Task: estimate the ML-r2SCAN+rVV10 result for bilayer CrSbSe$_{4}$ (remark: this method failed a lab check).
Answer: work of separation W$_{sep}$ 0.304 J m-2